Machine-learning estimates, not calculations

alpha-GaN, Be at a Ga site next to a Cl atom at an interstitial site / ML-predicted HSE06 (remark: shallow levels aren't counted) / transition level below conduction band (+1/0): 3.07 eV
wurtzite AlN in P63mc, K on Al's site next to Re on Al's site / surrogate HSE06 (remark: shallow levels aren't counted) / -1/-2 transition level relative to the CBM (downward): 1.29 eV
cubic In2O3, complex of Be replacing an In atom and Si on the In site / ML-predicted HSE06 (remark: shallow levels aren't counted) / transition level below conduction band (+2/+1): 1.71 eV
hexagonal La2O3, vacancy of La next to interstitial Be / estimated HSE06 (remark: shallow levels aren't counted) / +2/+1 level below the conduction band minimum: 4.69 eV
baddeleyite (ZrO2), complex of substitutional As on the Zr sublattice and a Hf_Zr substitution / ML-estimated HSE06 (remark: shallow levels aren't counted) / charge transition level (-1/-3) below the conduction band minimum: 0.61 eV
β-Ga2O3, W on Ga's site next to interstitial F / ML-HSE06 (remark: shallow levels aren't counted) / +1/0 transition level relative to the CBM (downward): 1.38 eV
θ-Al2O3, Cl on O's site next to Sb on Al's site / ML-predicted HSE06 (remark: shallow levels aren't counted) / distance of the +3/+1 level below the conduction band: 3.51 eV